Surrogate-model predictions

PbClF(001)/SrO(100) by ML-estimated r2SCAN+rVV10 → work of separation 0.3 J m⁻²
R-3m HgIn(11-20) on P42/mnm GeO2(100) by ML-estimated r2SCAN+rVV10 (remark: this method failed a lab check: work of separation) → work of separation 0.6 J m⁻²